Output of a DFT surrogate (not first-principles results).

When Ta4AlGeMo2 (P-6m2) is calculated with ML-r2SCAN, the mean sound speed is 2.9 km/s.